Estimates, from a fitted model

Columns: ML-estimated linear thermal expansion coefficient [10⁻⁶/K]; ML-estimated average volume per atom [Å³]; ML-estimated formation enthalpy [eV/atom]; ML-estimated highest optical phonon frequency [cm⁻¹]
Cd2Ge = 18.5 22.7 0.01 144
Hf2SeN = 8.6 15.41 -1.65 495
Fe1 Zn2 = 18.7 13.65 -0.05 254
Mo0.97W0.03 = 5.2 15.50 -0.02 264
Bi1 Cr1 Ir1 O6 = 8.2 12.52 -1.32 811
Br3 Rh1 = 22.5 25.5 -0.59 247
Ti4Lu4SiO16 = 7.6 11.36 -3.55 918
Ir0.3Re0.7 = 5.5 14.47 -0.22 190
Cd0.21Ba0.79O = 15.3 19.28 -2.53 368
Gd2Al2.44In0.61Ge3 [R-3c] = 13.9 20.7 -0.57 321
Bi2 Mg1 Se4 = 14.6 26.9 -0.61 212
Na0.98Fe0.41Co0.59S2 = 16.6 21.0 -0.84 402
K2.91Cs0.09PrV2O8 = 19.5 16.84 -2.72 926
Mo0.48V0.52 = 7.4 14.54 -0.12 290
O4 Sn1 Zn1 = 8.4 11.50 -1.45 803
ZnS0.1Se0.9 = 8.2 22.4 -0.88 284
Ge0.4Sn0.6O2 = 4.6 10.86 -1.98 840
Er1 O4 Y1 = 9.3 12.66 -3.39 814
Fe2P0.318Se0.318O0.204 = 13.9 12.67 -0.36 502
Fe0.02B2W0.98 = 4.6 8.82 -0.34 891
MnO4Sc2 = 6.6 12.14 -3.40 653
Lu12Fe4.63Pb0.37 = 11.4 23.4 -0.18 197
H2 O2 Sr1 = 14.1 11.96 -2.01 3942
Mn1 O4 Ru1 = 6.7 10.12 -1.46 730
LiPbP0.91V0.09O4 = 16.5 13.23 -2.25 1172
Sm2Co(SeO4)2(TeO3)2 = 13.5 14.07 -1.83 871
Ca9 Ce2 N8 = 12.5 17.74 -1.21 544
H4 O11 P3 Yb1 = 12.2 11.35 -2.31 2332
Co1 Fe1 O3 = 9.1 9.50 -1.52 646
F6 Hf1 Ti1 = -0.4 16.96 -3.70 637
S9 Zn1 = 26.7 24.7 -0.19 519
Ta0.56Ti0.44 = 7.2 17.87 -0.02 257